ML-r2SCAN+U predicts that Ti3Ni2O8 [C2/m] has a hole mass of 3.1 m_e.
ML-r2SCAN+rVV10 predicts that BiRaTlTeO6 [F-43m] has a shear modulus of 59 GPa.